A fitted model's guesses for possibly hypothetical materials (not calculations).

CrAgTeAu4 in P2/m | ML-r2SCAN+rVV10 | resistivity times mean free path along worst axis: 44 ×10⁻¹⁶ Ω m²
Ga2SbSe4 in P4/nnc, point defect As_Se, at the allowed chemical potentials that minimize its formation energy | ML-r2SCAN+rVV10 with HSE06 band edges (remark: further charges may be stable) | formation energy with Fermi level at valence band top (charge -1): 1.7 eV
Ba2CoSbSe5 in Pnma | ML-r2SCAN+rVV10 | hole density of states mass: 6 m_e
Ti2Zn15Si2Pt in I-4m2 | ML-r²SCAN | wavelength (dip in reflectance): 500 nm
CeScSn2PdPt in R3m | ML-r²SCAN | interband ε2 (2 eV): 18
Mg3RuPd2Sn3 in Pca2_1 | ML-r²SCAN | states at Fermi level: 0.38 per eV per atom
Hf2Zr4Co6Rh3 in P2/c | ML-r²SCAN | interband ε2 (0.75 eV): 48
Sr3Bi2SbIr2 in R-3m | ML-r2SCAN+rVV10 | resistivity times mean free path along worst axis: 56 ×10⁻¹⁶ Ω m²
V3Be in Pm-3n | ML-r²SCAN | wavelength (dip in reflectance): 448 nm
MgMn5Pt6 in Immm | ML-r²SCAN | rms Fermi velocity: 5.6 ×10⁵ m/s
CoF3 (cobalt trifluoride) in Cmc2_1 | ML-r2SCAN shifted to the HSE06 gap | Abbe number: 18
LaMnSO6 in P312 | ML-r2SCAN+U | highest phonon frequency: 922 cm-1